Within ML-r²SCAN, CsRb$_2$DyP$_2$O$_8$ in P$\bar{3}$m1 is found to have a clamped-ion dielectric permittivity ε(∞) of 2.72.

Within ML-HSE, Pt$_3$Mg$_2$O$_8$ in R$\bar{3}$m is found to have a clamped-ion dielectric permittivity ε(∞) of 4.88.

NdCrO3 in I-42d was studied in ML-r2SCAN+U and HSE06, where its clamped-ion dielectric permittivity ε(∞) equals 4.81.

PdZrBa$_2$O$_6$ in Fm$\bar{3}$m was studied in ML-r²SCAN, where its clamped-ion dielectric permittivity ε(∞) equals 6.33.